# A fitted model's guesses for known or invented materials (not first-principles results)

ML-r²SCAN gives the largely disordered CdPt/amorphous ZrO2 interface, interfacial oxygen 7 nm⁻² (remark: a learned potential made the glass) a unrelaxed work of separation of 3.26 J/m². ML-r²SCAN predicts that SiAlGaSrOxNy glass (Si:Al:Ga:Sr = 55:16:17:12, O:N = 60:40) (remark: a learned potential made the glass) has a static dielectric constant of 8.7.